Estimates for ideal, clean interfaces

compound  method  remark  ideal work of separation [J m⁻²]
Fm-3m SrS(100)/P4/nmm NdSF(001) interface  estimated r2SCAN+rVV10  -  0.4
P-3m1 CaMg2As2(0001)/P63mc ZnS(0001)A interface  estimated r2SCAN+rVV10  -  0.5
P42/mnm IrO2(100)/P63/mmc Pt2B(0001) interface  estimated r2SCAN+rVV10  -  2.4
F-43m ScNiBi(100)/Fd-3m Ge(100) interface  estimated r2SCAN+rVV10  -  1.8
F-43m TbNiSb(110)/Fm-3m CaF2(110) interface  estimated r2SCAN+rVV10  -  0.8
I4/mmm Bi2O2Te(103)/F-43m CdSe(110) interface  estimated r2SCAN+rVV10  -  0.6
Pnma Ni2Si(100)/P3121 GeO2(01-11) interface  estimated r2SCAN+rVV10  this method failed a lab check: work of separation  2.4
Pm-3m FeRh(110)/R-3m RbDyO2(10-14) interface  estimated r2SCAN+rVV10  this method failed a lab check: work of separation  1.3